Formula & Theory & Remark & Hole barrier from the first layer into the second [eV] \\
\hline
Ba0.5Ca0.5Hf0.25Sn0.75O3/PbGe0.75Hf0.25O3 heterojunction on LaScO3(001) & an ML model of a dielectric-dependent hybrid + SOC & this method failed a lab check & -1.42 \\
β-Ga2O3/β-Al0.75In0.5Ga0.75O3 heterojunction on β-Al0.5In0.25Ga1.25O3(010) & an ML model of a dielectric-dependent hybrid + SOC & this method failed a lab check & -0.04 \\
KTaO3/LaSc0.75Ga0.25O3 heterojunction on LaAlO3(001) & an ML model of a dielectric-dependent hybrid + SOC & this method failed a lab check & -0.38 \\
β-Ga1.25Al0.75O3/β-Ga0.5Al1.5O3 heterojunction on β-Ga2O3(010) & an ML model of a dielectric-dependent hybrid + SOC & this method failed a lab check & 0.15 \\
β-Ga1.25Al0.75O3/β-Al1.5In0.25Ga0.25O3 heterojunction on β-Al0.5Ga1.5O3(010) & an ML model of a dielectric-dependent hybrid + SOC & this method failed a lab check & 0.21 \\
AgTaO3/CaHfO3 heterojunction on K0.5Na0.5TaO3(001) & an ML model of a dielectric-dependent hybrid + SOC & this method failed a lab check & 0.97 \\
LaLuO3/LaAl0.5In0.5O3 on SrTiO3(001) & an ML model of a dielectric-dependent hybrid + SOC & this method failed a lab check & 0.60 \\
PbTi0.25Sn0.75O3/Y0.5La0.5ScO3 heterojunction on KNbO3(001) & an ML model of a dielectric-dependent hybrid + SOC & this method failed a lab check & 0.66 \\